Estimates for ideal, clean interfaces

## P-31m Ta2N(0001) on C2/m Sc2Si2O7(110)
ML-estimated r2SCAN+rVV10 results
remark: this method failed a lab check: work of separation
work of separation W_sep: 1.82 J m⁻²

## BaAgP(10-10) on a CaTe(100) substrate
ML-estimated r2SCAN+rVV10 results
work of separation W_sep: 0.73 J m⁻²

## CaTi2O4(001) on a SiO2(001) [I-42d] substrate
ML-estimated r2SCAN+rVV10 results
remark: this method failed a lab check: work of separation
work of separation W_sep: 2.27 J m⁻²

## MoP(0001) on a CuAu3(100) substrate
ML-estimated r2SCAN+rVV10 results
work of separation W_sep: 4.02 J m⁻²